Predictions of a model fitted to DFT for real and hypothetical materials (not calculations):

Formula & Symmetry & Case & Functional & Remark & Result \\
\hline
SrBiMnSbO6 & Pc & - & ML-r2SCAN+U & - & ΔE$_{f}$ -2.1 eV atom⁻¹ \\
monoclinic Ca$_{5}$ZnO$_{6}$(10$\bar{1}$) surface & C2/m & - & ML-DFT (r2SCAN) & - & E$_{surf}$ 0.7 J/m² \\
hexagonal MnCrB$_{4}$(10$\bar{1}$3) surface & P6/mmm & - & ML-DFT (r2SCAN) & - & work function φ 4.7 eV \\
monoclinic Ba$_{6}$Fe$_{2}$Ni$_{5}$O$_{20}$ & P2$_{1}$ & - & ML-r2SCAN+U & - & predicted E$_{gap}$ 0.9 eV \\
MnHfO3 & R-3 & - & ML-r2SCAN+U & - & orientation-averaged linear expansion coefficient α(300 K) 8 10⁻⁶/K \\
amorphous Al–Ti–Si–O (18.6 at.% Al, 12.4 at.% Ti, 5.5 at.% Si and 63.6 at.% O) & - & - & ML-DFT (r2SCAN) & a learned potential made the glass & DC dielectric constant 12 \\
SbSi$_{3}$ deposited on a-HfO$_{2}$, interfacial oxygen 4.5 nm⁻² & - & - & ML-DFT (r2SCAN) & a learned potential made the glass & rigid work of separation 2.8 J/m² \\
crystalline Mo$_{3}$Ru deposited on a-ZrO$_{2}$, interfacial oxygen 4.5 nm⁻² & - & - & ML-DFT (r2SCAN) & a learned potential made the glass; this method failed a lab check & effective metal work function 4.4 eV \\
orthorhombic BaCuZn$_{3}$ & Cmcm & - & ML-PBEsol + SOC & - & intrinsic resistivity at 300 K 46 μΩ cm \\
metallic rhodium & - & dilute solid solution of zinc & ML-DFT (r2SCAN) & - & solution energy E$_{sol}$ (elemental solute reference) -0.6 eV \\
hexagonal W$_{3}$Te$_{2}$Se$_{4}$ & P$\bar{6}$m2 & Li interstitial (Li$_{i}$) & ML-DD-RSH-CAM & further charges may be stable & donor level (+/0) above E$_{v}$ 1.0 eV \\
amorphous SiO$_{2}$/HfO$_{2}$ stack with an oxide layer whose cations are 75% neodymium and 25% ytterbium & - & - & ML-DFT (r2SCAN) & a learned potential made the glass; this method failed a lab check; the HfO2 is largely crystalline & threshold voltage shift -0.51 V \\
KTaS2 & P63/mmc & - & ML-DFT (r2SCAN) & - & electron band mass 0.6 m0 \\
WC-type MoP (10$\bar{1}$0) contact to orthorhombic Sb$_{2}$S$_{3}$ (100) & - & - & ML-r2SCAN+rVV10 with HSE06 band edges & this method failed a lab check & Schottky barrier height for electrons 0.6 eV \\
amorphous Y48Ge35La17 oxynitride with 29% N & - & - & ML-DFT (r2SCAN) & a learned potential made the glass & form. energy -2.6 eV atom⁻¹ \\
orthorhombic La$_{2}$MgH$_{8}$ & Immm & - & ML-DFT (r2SCAN) & - & electron band mass 0.9 m0 \\
hexagonal IrPd$_{2}$Al$_{6}$ & P$\bar{6}$2m & - & ML-DFT (r2SCAN) & - & predicted E$_{gap}$ 0.0 eV \\
amorphous GeSbTeS (atomic ratio Ge:Sb:Te:S = 33:16:30:21) & - & - & ML-r2SCAN with HSE06's shift & a learned potential made the glass; this method failed a lab check & predicted optical gap E$_{opt}$ from Tauc extrapolation 0.6 eV \\
AuGa$_{2}$–Ge (001) interface & - & - & ML-r2SCAN with HSE06 band edges & this method failed a lab check & Schottky barrier height for electrons 0.7 eV \\
trigonal Hg$_{2}$SI$_{2}$ & P3m1 & - & ML-hybrid DFT (HSE06) & - & predicted E$_{gap}$ 1.7 eV \\
monoclinic rhodium diarsenide & P2$_{1}$/c & substitutional C impurity at the As site (C$_{As}$), at the chemical potential limit most favorable to the defect & ML-r2SCAN with HSE06 band edges & further charges may be stable & defect formation energy at mid-gap 3.4 eV \\
KTaO3 & Pnma & K and Ta on each other's sites, charge: 0 & ML-r2SCAN+rVV10 & - & formation energy of a close antisite pair 5.7 eV \\
tetragonal La$_{2}$TiAg$_{3}$Si$_{4}$ & P$\bar{4}$m2 & - & ML-DFT (r2SCAN) & - & Drude plasma energy ħΩ_p 2.5 eV \\
cubic calcium monoselenide & Fm$\bar{3}$m & substitutional Er impurity at the Ca site (Er$_{Ca}$), at the chemical potential limit most favorable to the defect & ML-r2SCAN with HSE06 band edges & further charges may be stable & defect formation energy at mid-gap -1.0 eV \\